Neural-network predictions:

Formula, Symmetry, Case, Method, Remark, Result
orthorhombic C₆H₃₄B₂₀N₂O₂, "P222, no. 16", -, ML-DFT-HSE06, -, predicted energy band gap 6.1 eV
"a-Ga₂O₃-Ta₂O₅-ZnO-SnO₂ (29 mol% ZnO, 19.4 mol% Ta₂O₅ and 9.7 mol% SnO₂, balance Ga₂O₃)", -, -, ML-DFT-r2SCAN, a learned potential made the glass, static dielectric constant 14
FePd2Au3, P-1, (110) surface, ML-DFT-r2SCAN, -, workfunction 4.9 eV
amorphous Cu53Zr20Si14Co13, -, -, ML-DFT-r2SCAN, a learned potential made the glass, mass density 7.7 g/cm^3
tetragonal Ti₄CrMn₅, "P4/mmm, no. 123", -, ML-DFT-r2SCAN, -, heat of formation -0.1 eV atom⁻¹
orthorhombic Ca₂Cu₉Mg, "Pmmm, no. 47", -, ML-DFT-r2SCAN, -, bulk resistivity at room temperature 7 μΩ-cm
hexagonal NbN(10-10)/FePt(001), -, -, ML-r2SCAN+rVV10, this method failed a lab check, interfacial work of separation 3.5 J/m^2
"a-HfO₂-SiO₂-Ta₂O₅-ZrO₂ (38.9 mol% SiO₂, 8.6 mol% ZrO₂ and 8.1 mol% Ta₂O₅, balance HfO₂)", -, -, ML-DFT-r2SCAN, a learned potential made the glass, static dielectric constant 11
film of CuAu(101) on rutile-type SiO₂(100), -, -, ML-r2SCAN+rVV10 with HSE06 band edges, -, Φ_Bn 2.6 eV
monoclinic TlBeInZr₄, "P2₁/m, no. 11", -, ML-DFT-r2SCAN, -, heat of formation -0.2 eV atom⁻¹
tetragonal KRbAl₂Se₄, "P4/mmm, no. 123", -, "ML-HSE06 with spin-orbit coupling where it matters, averaged at 300 K, over all directions", -, average effective mass of holes with the HSE06 hybrid functional 1.0 m_0
cubic Ga₇InP₈, "F-43m, no. 216", "interchange of one In atom and one Ga atom, charge: 0", ML-DFT-r2SCAN, -, antisite pair formation energy (nearby sites) -0.1 eV